Machine-learning estimates, not calculations

m-HfO$_{2}$, Ta$_\text{Hf}$-I$_\text{O}$ | surrogate hybrid DFT (HSE06) | E$_{b}$ for I$_\text{O}^{1-}$ + Ta$_\text{Hf}^{0}$ -> (I$_\text{O}$-Ta$_\text{Hf}$)$^{1-}$ (positive = bound): 1.02 eV